Estimates, from a fitted model

Table. ML-estimated tensile modulus [GPa].
Sr$_{2}$Ba$_{2}$P$_{2}$O: 71
Fe$_{2}$Hf$_{0.48}$Y$_{0.52}$: 161
Pr$_{4}$Zr$_{2}$Fe$_{2}$O$_{13}$: 202
SiAg$_{3}$: 100
La2TlFe9: 106
La0.12Se0.88O1.926: 43.3
Bi$_{2}$C$_{2}$S$_{7}$: 34.4
TaTiNbVSiIr$_{5}$: 300